crystal & symmetry & theory & result \\
\hline
FeZnC & P-1 & ML-DFT-r2SCAN & mean atomic volume 11.0 Å3/atom \\
Os5Ga2Al3Ge & R-3m & ML-DFT-r2SCAN & C12 171 GPa \\